# Predictions of a model fitted to DFT (not calculations)

gadolinium zinc oxide (Gd2Zn2O5) (I-42d, No. 122)
functional: ML-DFT (r2SCAN)
modulus of elasticity in shear: 46.6 GPa

La2Mg2Al3 intermetallic (R3, No. 146)
functional: ML-DFT (r2SCAN)
estimated VBM–CBM gap: 0.00 eV